Estimates for ideal, clean interfaces

Hf<sub>3</sub>Te<sub>2</sub> (001) (I4/mmm) deposited on ZnCl<sub>2</sub> (100) (Pna2<sub>1</sub>) / estimated r2SCAN+rVV10 (remark: this method failed a lab check: work of separation) / ideal work of separation (W<sub>sep</sub>): 0.3 J/m²
Hf (0001) (P6<sub>3</sub>/mmc) deposited on NdTe (100) (Fm-3m) / estimated r2SCAN+rVV10 / ideal work of separation (W<sub>sep</sub>): 1.89 J/m²
TaS<sub>2</sub> (0001) (P6<sub>3</sub>/mmc) deposited on NbIr<sub>3</sub> (100) (Pm-3m) / estimated r2SCAN+rVV10 / ideal work of separation (W<sub>sep</sub>): 2.87 J/m²
P213 RuSi(100) on P43212 Y2Ge2O7(001) / estimated r2SCAN+rVV10 / ideal work of separation (W<sub>sep</sub>): 1.08 J/m²
PdGe (111) (Pnma) deposited on PtSb (10-10) (P6<sub>3</sub>/mmc) / estimated r2SCAN+rVV10 / ideal work of separation (W<sub>sep</sub>): 1.6 J/m²
BaTe (100) (Fm-3m) deposited on MgAl<sub>2</sub>Se<sub>4</sub> (0001) (R-3m) / estimated r2SCAN+rVV10 / ideal work of separation (W<sub>sep</sub>): 0.25 J/m²
CaMg<sub>2</sub>Bi<sub>2</sub> (0001) (P-3m1) deposited on BaZnOS (011) (Cmcm) / estimated r2SCAN+rVV10 / ideal work of separation (W<sub>sep</sub>): 1 J/m²
NbAu<sub>2</sub> (10-10) (P6/mmm) deposited on CuAl<sub>2</sub> (101) (I4/mcm) / estimated r2SCAN+rVV10 / ideal work of separation (W<sub>sep</sub>): 3.56 J/m²
VP (10-10) (P6<sub>3</sub>/mmc) deposited on Ti<sub>3</sub>SiC<sub>2</sub> (10-12) (P6<sub>3</sub>/mmc) / estimated r2SCAN+rVV10 / ideal work of separation (W<sub>sep</sub>): 2.97 J/m²
MoC (10-10) (P-6m2) deposited on Ag (100) (Fm-3m) / estimated r2SCAN+rVV10 / ideal work of separation (W<sub>sep</sub>): 2.67 J/m²
WSi<sub>2</sub> (110) (I4/mmm) deposited on Ac (111) (Fm-3m) / estimated r2SCAN+rVV10 / ideal work of separation (W<sub>sep</sub>): 2.75 J/m²
Ti (0001) on Al-ended Nb<sub>2</sub>AlC (0001) / estimated r2SCAN+rVV10 (remark: this method has passed no lab check, and failed one on pairs that react) / separation work: 3.95 J/m²